Read every value below as a machine-learned estimate of what the stated method would give, not as a calculation or measurement. Some random noise has been added.

The ML-r²SCAN result for the interfacial dopant segregation energy of the Na interstitial at the interface of Pd$_5$In$_3$ on silicon(111) (remark: an idealized interface) is -2.3 eV.
In this work, the bulk-to-interface transfer energy (dopant energy at the best interface site minus that in the semiconductor) for an interface between dinickel germanide (Co2Si type) and silicon(110) containing P occupying one Si site (remark: an idealized interface) at the ML-r²SCAN level is -0.7 eV.
Using ML-r²SCAN, we find that the interface segregation energy (lowest-energy interface site minus semiconductor bulk site) for Sn occupying one Si site in the interfacial region of a-CaO/silicon(100) (remark: an idealized interface; a learned potential made the glass) is -0.1 eV.
With ML-r²SCAN, the interfacial dopant segregation energy for interstitial W at the boundary between germanium(110) and a film of zirconium carbide (remark: an idealized interface) is -3.3 eV.
Result for a substitutional Al atom at the silicon(100) face beneath a layer of Sc$_3$Si$_5$ (remark: an idealized interface), ML-r²SCAN level, interface segregation energy (lowest-energy interface site minus semiconductor bulk site): about -1.1 eV.
For Ge at a site normally held by Si at the silicon(111) face beneath a layer of Er$_5$Si$_3$ (remark: an idealized interface), we find the ML-r²SCAN segregation energy (minimum dopant energy over interface sites minus its energy within the semiconductor) to be 0.2 eV.
Density functional theory with ML-r²SCAN puts the best-site segregation energy for one Co atom in an interstitial position at the aluminum/SiGe(100) interface (remark: an idealized interface) at -2.3 eV.
Method: ML-r²SCAN; property: segregation energy per atom (most stable interface position minus a position inside the semiconductor); structure: Cr at an interstitial site at the interface between Ni$_3$Ge and silicon(110) (remark: an idealized interface); value: -2.5 eV.
